Surrogate-model predictions

1. β-gallia, Be–Re complex (Be_Ga–Re_Ga): ML-estimated HSE06 hybrid DFT (remark: shallow levels aren't counted) (0/1-) acceptor level above the valence band 4.01 eV
2. α-Al2O3 in R-3c, C on O's site next to Li on Al's site: surrogate HSE06 hybrid DFT binding energy Eb (positive means attraction) for C_O (q = +4) + Li_Al (q = 0) -> (C_O–Li_Al) (q = +4) 5.61 eV